About these data: all values are estimated by a machine-learned model of the named method and are neither calculated nor measured. Some random noise has been added.

For a Cr–F defect pair (Cr(In)–F(i)) in bixbyite In2O3 (Ia-3), the binding energy of the complex (neutral defects, > 0 is attractive) at the surrogate DFT-HSE06 level of theory is 2.09 eV.
Modelling 1L-WSe2 with an adsorbed C atom sitting right next to the Au adatom (remark: all defects neutral) with surrogate DFT-HSE06, one finds that the pair binding energy is about 1.4 eV.
Modelling Ti_i-Te_O in HfZrO4 (Pc, an ordered alloy) with surrogate DFT-HSE06, one finds that the pair binding energy for neutral defects (energy cost of separating the pair) is about 0.8 eV.
Turning to a N dopant on a Te site neighboring a Pd dopant on a Zn site in ZnTe, the surrogate DFT-HSE06 binding energy (positive if they attract) (between neutral defects) amounts to 1.3 eV.
We report the surrogate DFT-HSE06 association energy for neutral defects (positive = bound) for the Au_{Ga}–H_{As} complex in zincblende gallium arsenide as 1.11 eV.
Method: surrogate DFT-HSE06; property: binding energy (positive if they attract) (between neutral defects); structure: a nearest-neighbor Pd_i–W_i pair in ceria (CeO2); value: 0.88 eV.
Modelling a boron–ruthenium defect pair (B$_\text{i}$–Ru$_\text{i}$) in 4H-silicon carbide with surrogate DFT-HSE06, one finds that the binding energy E$_b$ (isolated defects minus complex) for neutral pair from neutral constituents is 2.2 eV.
When Ag on Si's site next to N on C's site in 3C-SiC (F-43m) is treated with surrogate DFT-HSE06, the binding energy of the complex for neutral pair from neutral constituents (energy cost of separating the pair) is 2.1 eV.
Question: For a defect pair of a bismuth-on-selenium substitution and a tungsten self-interstitial (Bi_{Se}–W_{i}) in 2H-WSe2, what is the binding energy (positive if they attract) (between neutral defects) in surrogate DFT-HSE06? Answer: about 0.8 eV.
In this work, the neutral-pair binding energy (positive when the pair is more stable than its separate neutral parts) for 1L-WS2 in which the S vacancy has captured an added H atom on top of the layer at the surrogate DFT-HSE06 level is about 2.96 eV.
The value we adopt for the surrogate DFT-HSE06 binding energy for neutral pair from neutral constituents (> 0 is attractive) of Ru at an interstitial site next to Ag at an interstitial site in zircon (ZrSiO4) is about 0.0 eV.
For a system consisting of the F–Cl complex (F(O)–Cl(O)) in cubic scandium sesquioxide (Ia-3, cubic), the surrogate DFT-HSE06 pair binding energy (energy released on pairing) for neutral pair from neutral constituents is 0.4 eV.
Within surrogate DFT-HSE06, the binding energy of the complex (neutral defects, isolated defects minus complex) for Cl at the O position next to Fe at the In position (ClO–FeIn) in cubic indium oxide comes to 0.9 eV.
With surrogate DFT-HSE06, the binding energy (cost of moving the two defects far apart, all species neutral) for the Pd_Te substitutional defect directly beside the vanadium adatom in 1L-MoTe2 is 0.9 eV.
With the surrogate DFT-HSE06 functional, the neutral binding energy (referenced to the two isolated neutral defects, positive if pairing is favoured) for a single Li adatom paired with a single W adatom at nearest-neighbour distance in 1L-MoS2 works out to 1.2 eV.
